Estimates for ideal, clean interfaces

InAs(110) [F-43m] covered by AgAlO₂(10-10) [P6₃/mmc] by estimated r2SCAN+rVV10 => work of separation 0.75 J/m²
FeSi₂(110) [Cmce] covered by Cr₅B₃(112) [I4/mcm] by estimated r2SCAN+rVV10 (remark: this method failed a lab check: work of separation) => work of separation 5.01 J/m²
Ca₂SiO₄(010) [Pnma] covered by TiO₂(101) [I4₁/amd] by estimated r2SCAN+rVV10 => work of separation 1.27 J/m²
Pd₃S(111) [Cmcm] covered by CoPt(100) [P4/mmm] by estimated r2SCAN+rVV10 => work of separation 3.42 J/m²
KAs(001) [P2₁2₁2₁] covered by TiAlN₂(001) [P4/mmm] [rock salt (100)] by estimated r2SCAN+rVV10 (remark: this method failed a lab check: work of separation) => work of separation 0.36 J/m²
Fddd TiSi2(111) on P63/mmc Sm(0001) by estimated r2SCAN+rVV10 => work of separation 2.67 J/m²
Pnnm RuAs2(010) on Pnnm FeAs2(001) by estimated r2SCAN+rVV10 => work of separation 2.28 J/m²
Ibam Ba2ZnSb2(110) on I4/mcm TlSe(100) by estimated r2SCAN+rVV10 => work of separation 0.93 J/m²
Ti₂AlN(0001) [P6₃/mmc] covered by ZrRh₃(110) [Pm-3m] by estimated r2SCAN+rVV10 => work of separation 5.44 J/m²
SnF₃(110) [Fm-3m] covered by FeAl₆(100) [Cmcm] by estimated r2SCAN+rVV10 (remark: this method failed a lab check: work of separation) => work of separation 1.98 J/m²
Cu₂GeSe₃(010) [Cc] covered by FePt(001) [P4/mmm] by estimated r2SCAN+rVV10 (remark: this method failed a lab check: work of separation) => work of separation 2.73 J/m²
KH(110) [Fm-3m] covered by Co(110) [Fm-3m] by estimated r2SCAN+rVV10 (remark: this method failed a lab check: work of separation) => work of separation 1.26 J/m²